Rough figures, taken from calculations and perturbed at random.

When Ga for Si in plane 3 (site 4, with 4 Si as neighbours) at a contact of amorphous Co0.50Si0.50 on Si, sample 3 is treated with approximate r2SCAN (VASP, relaxed), the impurity segregation energy from the bulk is about -0.46 eV.
Property: E_c − E_F at the interface; system: Fm-3m tantalum carbide (100) deposited on I4/mmm Ba2ZrS4(001) (remark: this method failed a lab check: a barrier's change between two metals on one substrate); approximate r2SCAN+rVV10 with HSE06 band edges value: 0.47 eV.
The approximate DFT-HSE06 ΔE_seg (InP bulk → interface) for the S-on-As or S-on-P substitutional defect at the interface of In0.5Al0.5As on (001) InP (sheet concentration of 1.43×10¹⁴ atoms/cm²) is 0.06 eV.
Estimated (1−/1+) transition level below the conduction band for the F-Ga pair (FO–GaAl) in α-aluminium oxide (approximate DFT-HSE06): 1.8 eV.
If you need the (2−/1−) double acceptor level above the valence band for the Be-vacancy pair (BeAl–VAl) in aluminium nitride (remark: Be_Al–v_Al can rearrange into a lower defect), approximate DFT-r2SCAN gives about 2.04 eV.
The approximate PBE0 value of the (0/1+) donor level above the valence band for a vacancy of Al next to interstitial H in θ-Al2O3 (C2/m) is about 1.08 eV.
Approximate r2SCAN+rVV10 with HSE06 band edges predicts the barrier height for electrons going from HfS2 to BN for the boron nitride/hafnium disulfide vdW heterojunction to be about 3.9 eV.
The approximate DFT-r2SCAN value of the dopant energy on the Ga sublattice deep inside In0.5Ga0.5P, relative to the primary interface site for an interfacial Mn impurity occupying the Al, Ga or In site in the In0.5Al0.5P-on-In0.5Ga0.5P(001) heterostructure (sheet concentration of 1.55×10¹⁴ atoms/cm²) is about 0.00 eV.
In the case of the InP0.875Sb0.125/In0.8125Al0.1875As heterojunction grown on InP0.75Sb0.25(001), the barrier height for electrons going from InP0.875Sb0.125 to In0.8125Al0.1875As from approximate HSE06 + SOC is -0.07 eV.
Note on the Cl-Ge pair (ClO–GeZr) in monoclinic zirconium oxide (P2_1/c): (1−/1+) transition level above the valence band with approximate DFT-HSE06 is about 3.6 eV.
Density functional theory with approximate r2SCAN with HSE06 band edges puts the E_c − E_F at the interface for cadmium selenide (0001) with a palladium antimonide overlayer (remark: this method failed its lab check) at about -0.30 eV.
At the approximate r2SCAN+rVV10 with HSE06 band edges level, the barrier height for holes going from WSeS to MoSeS for MoSeS on WSeS (remark: this method failed a lab check: barrier for holes) is 0.86 eV.
Here the transfer energy from bulk Si to bulk Ge for O_i at the Ge/Si(001) heterointerface (sheet concentration of 1.69×10¹⁴ atoms/cm²) (remark: a nearly equal site gives another shift) is given by approximate DFT-HSE06 as 1.62 eV.
